Estimates, from a fitted model

ML-estimated C12 [GPa]
Ga7CoCu2: 52
Ni85Si15: 167
As8O3: 20.1
cubic Sc0.2Ag0.8C0.94 (Fm-3m): 48.3
Eu3Bi2Au4: 37.0
In0.19Sn0.81: 45.0
P3BrF18: 5.2
AgH: 61
Ca2MgAlSb3: 27.3
Mo3Si3.94Te3.06: 57
Fe6Si8W7: 193
Ho4Zr4ZnO15: 119
SmTa10Nb2Cu: 128
Ta0.56W0.44: 185
Mg1.8Ni0.2Sn: 36.6
Ho3Se4: 43.2
P63/mmc F2: 3.57
GaAsS4: 2.06
BaTa4O11: 193
Fm-3m Cd2Sn: 37.0
Cs2SbHI6: 8.6
Na0.658K0.042CoO2: 69
Fe0.97Co0.03: 133
TlLiRuO4: 56
NiSiO3: 109
Pr3Mg3SbN4: 64
Rb3Yb0.2Y0.8F6: 16.1
GaMnPd2: 129